Estimates for ideal, clean interfaces

{"compound": "Pnma Ru₂Si(100)/Im-3m Cr(110) interface", "method": "surrogate r2SCAN+rVV10", "work of separation [J/m²]": 4.61}
{"compound": "Cmce Ga(001) on P63/mmc Na3P(0001)", "method": "surrogate r2SCAN+rVV10", "remark": "this method failed a lab check: work of separation", "work of separation [J/m²]": 1.03}
{"compound": "Fm-3m Pt(111) on Cmcm ZrSi(001)", "method": "surrogate r2SCAN+rVV10", "work of separation [J/m²]": 4.72}
{"compound": "F-43m CdS(110)/Fm-3m PbTe(110) interface", "method": "surrogate r2SCAN+rVV10", "work of separation [J/m²]": 0.42}
{"compound": "P6₄22 TaSi₂(0001)/Immm RbO(001) interface", "method": "surrogate r2SCAN+rVV10", "remark": "this method failed a lab check: work of separation", "work of separation [J/m²]": 0.41}
{"compound": "Cmce CoGe2(111) on I4/mcm Ir3Si(110)", "method": "surrogate r2SCAN+rVV10", "work of separation [J/m²]": 4.33}
{"compound": "Fm-3m TiN(100)/Fd-3m Pd₁₃Te₃(100) interface", "method": "surrogate r2SCAN+rVV10", "work of separation [J/m²]": 2.1}
{"compound": "Im-3m Ta(100)/P4₁32 Ta₃Al₂C(100) interface", "method": "surrogate r2SCAN+rVV10", "work of separation [J/m²]": 4.67}
{"compound": "Pm-3m TmAu(110) on Pnma Co2Si(001)", "method": "surrogate r2SCAN+rVV10", "work of separation [J/m²]": 3.52}
{"compound": "Fd-3m LuIr₂(111)/Fm-3m Co₂FeAl(111) interface", "method": "surrogate r2SCAN+rVV10", "work of separation [J/m²]": 3.89}
{"compound": "I4/mmm La2BiO2(101) on F-43m AlP(100)", "method": "surrogate r2SCAN+rVV10", "remark": "this method failed a lab check: work of separation", "work of separation [J/m²]": 1.52}
{"compound": "P-6m2 WC(10-10)/Fd-3m NdMg₂(100) interface", "method": "surrogate r2SCAN+rVV10", "work of separation [J/m²]": 3.29}